# Values estimated by a neural network (not first-principles results)

[ML-r²SCAN with HSE06 band edges] CrVO4-type indium orthovanadate, Mg substituting for In, in the growth environment that most promotes this defect (remark: further charges may be stable): midgap formation energy = 0.62 eV
[ML-r²SCAN+rVV10 with HSE06 band edges] AgGa2AsSe2 (space group I-4m2), Sr on Ag's site, in the growth that favours it most (remark: further charges may be stable): midgap formation energy = 1.49 eV
[ML-r²SCAN with HSE06 band edges] Na2Ti6O13 (disodium hexatitanate) (space group C2/m, No. 12), Na vacancy defect, in the growth environment that most promotes this defect (remark: further charges may be stable): midgap formation energy = 0.74 eV
[ML-r²SCAN with HSE06 band edges] SiAg2SbPSe6 (space group P-1, No. 2), Se vacancy defect, in the growth environment that most promotes this defect (remark: further charges may be stable): midgap formation energy = 1.03 eV
[ML-r²SCAN with HSE06 band edges] cotunnite-type calcium difluoride, Gd substituting for Ca, in the growth environment that most promotes this defect (remark: further charges may be stable): midgap formation energy = -2.34 eV
[ML-r²SCAN with HSE06 band edges] Zn3TeS2 (space group Cc), Zn vacancy, in the growth that favours it most (remark: further charges may be stable): midgap formation energy = 1.13 eV
[ML-r²SCAN+rVV10 with HSE06 band edges] Bi2MgSe4 (space group R-3m), Ni on Bi's site, in the growth that favours it most (remark: further charges may be stable): midgap formation energy = 0.63 eV
[ML-r²SCAN with HSE06 band edges] KS2O3 (space group Cc), H on O's site, in the growth that favours it most (remark: further charges may be stable): midgap formation energy = 1.54 eV